Neural-network predictions for materials that may not exist (not first-principles results)

Be2GeTiN4 (Pc), (010)-oriented surface by ML-DFT (r2SCAN) → ionisation energy 5.62 eV